Estimated by a model fitted to DFT

When a cobalt distannide (110)/Nb3B2 (110) junction is calculated with ML-predicted r2SCAN+rVV10, the work of separation is 3.22 J/m².
When P42/mnm Ti2N(110) on Cmcm Zr3AlN(001) is calculated with ML-predicted r2SCAN+rVV10, the work of separation is 3.53 J/m².